Estimated by a model fitted to DFT

We ran ML-estimated DFT (r2SCAN) on Al migration by the vacancy mechanism in ZnS [F-43m] (zinc-blende, on Zn's site, paired with a vacancy of Zn, charge -1) and found that its migration barrier is 1.62 eV.

When vacancy-mediated Al diffusion on the Zr sublattice in ZrO2 [P2_1/c, #14] (monoclinic, -5 charge state) is calculated with ML-estimated hybrid DFT (HSE06), the migration barrier is 2.3 eV.

When vacancy-mediated Cd diffusion on the Ge sublattice in Ge (-1 charge state) is calculated with ML-estimated hybrid DFT (HSE06), the migration barrier is 1.18 eV.

When migration of the Sn interstitial in ZnSe (+1 charge state) is calculated with ML-estimated DFT (r2SCAN), the migration barrier is 0.77 eV.

When migration of the Mg interstitial in Al2O3 [C2/m, #12] (θ-phase, neutral) is calculated with ML-predicted DFT (r2SCAN), the migration barrier is 0.53 eV.

When migration of the Fe interstitial in MgO (+3 charge state) is calculated with ML-predicted DFT (r2SCAN), the migration barrier is 0.88 eV.

When migration of the N interstitial in SiC [P6_3mc, #186] (4H, +1 charge state) is calculated with ML-estimated DFT (r2SCAN), the migration barrier is 2.46 eV.

When Pt migration by the interstitial mechanism in ZnTe [F-43m] (zinc-blende, charge 0) is calculated with ML-hybrid DFT (HSE06), the migration barrier is 0.64 eV.

When Sn migration by the interstitial mechanism in SiGe [F-43m] (ordered zinc-blende, charge +1) is calculated with ML-estimated hybrid DFT (HSE06), the migration barrier is 1.41 eV.

We ran surrogate hybrid DFT (HSE06) on vacancy-mediated As diffusion on the N sublattice in Si3N4 [P6_3/m, #176] (β-phase, -1 charge state) and found that its migration barrier is 4.89 eV.

We ran estimated hybrid DFT (HSE06) on migration of the N interstitial in SrTiO3 [I4/mcm, #140] (tetragonal, +1 charge state) and found that its migration barrier is 1.89 eV.

We ran estimated DFT (r2SCAN) on I migration by the interstitial mechanism in SiO2 [P3221] (α-quartz, charge +1) and found that its migration barrier is 0.47 eV.

We ran ML-estimated DFT (r2SCAN) on migration of the N interstitial in CdTe (+1 charge state) and found that its migration barrier is 0.88 eV.

When migration of the Ge interstitial in TiO2 [I4_1/amd, #141] (anatase, neutral) is calculated with ML-predicted DFT (r2SCAN), the migration barrier is 1.04 eV.

When Ge migration by the interstitial mechanism in YF3 [Pnma] (orthorhombic, charge +2) is calculated with ML-predicted hybrid DFT (HSE06), the migration barrier is 1.38 eV.

When migration of the Cr interstitial in In2O3 [Ia-3, #206] (bixbyite, +4 charge state) is calculated with estimated DFT (r2SCAN), the migration barrier is 1.54 eV.

When migration of the Ni interstitial in LaAlO3 [R-3c, #167] (rhombohedral, neutral) is calculated with ML-hybrid DFT (HSE06), the migration barrier is 1.22 eV.

We ran estimated DFT (r2SCAN) on migration of the Hf interstitial in BAs [F-43m, #216] (zinc-blende, +1 charge state) and found that its migration barrier is 2.69 eV.

When migration of the Ge interstitial in AlAs (+2 charge state) is calculated with ML-hybrid DFT (HSE06), the migration barrier is 1.47 eV.

When vacancy-mediated Cr diffusion on the Si sublattice in Si (+1 charge state) is calculated with ML-hybrid DFT (HSE06), the migration barrier is 1.42 eV.

When Be migration by the interstitial mechanism in YOF [R-3m] (rhombohedral, charge +2) is calculated with estimated DFT (r2SCAN), the migration barrier is 1.11 eV.

We ran ML-DFT (r2SCAN) on migration of the As interstitial in Si2N2O [Cmc2_1, #36] (orthorhombic, +3 charge state) and found that its migration barrier is 1.17 eV.

We ran estimated DFT (r2SCAN) on migration of the Hf interstitial in SnO2 [P4_2/mnm, #136] (rutile, +2 charge state) and found that its migration barrier is 1.88 eV.

We ran ML-predicted DFT (r2SCAN) on Br migration by the vacancy mechanism in CaF2 [Fm-3m] (fluorite-type, on F's site, paired with a vacancy of F, charge -1) and found that its migration barrier is 3.37 eV.